Approximate values from a learned model for known or invented materials (not calculations).

## Na3PSe3S (space group #111)
ML-r2SCAN and PBEsol+U results
total (electronic + ionic) dielectric constant: 8.7